Surrogate-model predictions for possibly hypothetical materials (not simulated directly):

Calculations on BaBiP in P6/mmm, #191 with ML-r²SCAN+rVV10 yield a plasma frequency of 4.60 eV.
With ML-DFT-r2SCAN, we obtain for In5AlRh6 in Cmmm a plasma frequency of 4.76 eV.
With ML-DFT-r2SCAN, we obtain for Th5CdTeSe3 in Fmmm a plasma frequency of 3.11 eV.
With ML-DFT-r2SCAN, we obtain for Zn8InGaNi in P4/mmm a plasma frequency of 8.02 eV.
Calculations on CrMo2S4 in C2/c with ML-DFT-r2SCAN yield a plasma frequency of 0.72 eV.
With ML-DFT-r2SCAN, we obtain for MgU<sub>5</sub>Cu<sub>2</sub> in Cm, #8 a plasma frequency of 2.02 eV.
Calculations on Rb<sub>2</sub>HgAsBr<sub>6</sub> in Fm-3m, #225 with ML-r²SCAN+rVV10, from the Fermi surface yield a mean plasma frequency of 2.78 eV.
With ML-DFT-r2SCAN, we obtain for Sr<sub>4</sub>Ag<sub>5</sub>Hg<sub>15</sub> in P1, #1 a plasma frequency of 3.30 eV.
With ML-DFT-r2SCAN, we obtain for Ca7Y28TaSn35Pd in R3m a plasma frequency of 1.62 eV.
Calculations on Sc<sub>8</sub>Zn<sub>3</sub>Ga<sub>8</sub>Rh<sub>15</sub> in P-31m, #162 with ML-DFT-r2SCAN yield a plasma frequency of 3.09 eV.
Calculations on As2Cu2Zn3 in C2/m with ML-DFT-r2SCAN yield a plasma frequency of 3.23 eV.
With ML-r²SCAN+rVV10, we obtain for BaSe3 in Cmcm a plasma frequency of 3.77 eV.
Calculations on Y<sub>2</sub>Ni<sub>2</sub>Sn in Cmmm, #65 with ML-DFT-r2SCAN yield a plasma frequency of 4.47 eV.
Calculations on Sr<sub>5</sub>Pa<sub>3</sub>Se<sub>8</sub> in R-3m, #166 with ML-r²SCAN+rVV10 yield a plasma frequency of 2.22 eV.
With ML-r²SCAN+rVV10, we obtain for La<sub>3</sub>SnN in P6<sub>3</sub>/mmc, #194 a plasma frequency of 2.97 eV.
Calculations on AlSi<sub>4</sub>Te<sub>2</sub>Ru<sub>3</sub>Pt<sub>3</sub> in P2/m, #10 with ML-DFT-r2SCAN yield a plasma frequency of 3.77 eV.
Calculations on Al<sub>2</sub>FeCo<sub>5</sub>OsRu<sub>3</sub> in I4/mmm, #139 with ML-DFT-r2SCAN yield a plasma frequency of 3.61 eV.
Calculations on Y<sub>2</sub>NiPtAl<sub>4</sub> in Amm2, #38 with ML-DFT-r2SCAN yield a plasma frequency of 3.74 eV.
Calculations on YMn6Al6 in Immm with ML-DFT-r2SCAN yield a plasma frequency of 2.05 eV.
Calculations on La8CSe3S3 in C2221 with ML-DFT-r2SCAN yield a plasma frequency of 2.27 eV.
With ML-DFT-r2SCAN, we obtain for Ba<sub>2</sub>Mg<sub>9</sub>Ni<sub>3</sub> in C2/c, #15 a plasma frequency of 2.82 eV.
With ML-DFT-r2SCAN, we obtain for Be22Nb3Zn3Ga11 in C2/m a plasma frequency of 3.48 eV.
With ML-DFT-r2SCAN, we obtain for Cs4Br2Cl in Fdd2 a plasma frequency of 0.99 eV.
With ML-DFT-r2SCAN, we obtain for ZrTiFe in P2/m, #10 a plasma frequency of 2.78 eV.